Surrogate-model predictions

We ran ML-predicted r2SCAN+rVV10 on cubic ScSb (100)/tetragonal V8N (110) and found that its W_sep is 2.9 J/m^2.
When hexagonal NiSb (10-10)/B2 PrCd (100) is calculated with ML-predicted r2SCAN+rVV10, the W_sep is 2.5 J/m^2.
When hexagonal TaSi2 (10-10)/GaSe (0001) (P63/mmc) is calculated with ML-predicted r2SCAN+rVV10 (remark: this method failed a lab check: work of separation), the W_sep is 0.8 J/m^2.
When cubic LaRu2 (111)/hexagonal ZrB2 (0001) is calculated with ML-predicted r2SCAN+rVV10, the W_sep is 4.8 J/m^2.